Machine-learning estimates, not calculations

When ScGe(001) (Cmcm) grown on RbAgO(101) (I4/mmm) is calculated with ML-predicted r2SCAN+rVV10 (remark: this method failed a lab check: work of separation), the ideal work of separation (W_sep) is 1.38 J/m2.